Machine-learning estimates for materials that may not exist

Q: What does ML-DFT-r2SCAN give for Li₂Cu₇Pt₃ (space group Fmmm, #69)?
A: The total density of states (TDOS) at E_F is 0.30 per eV per atom.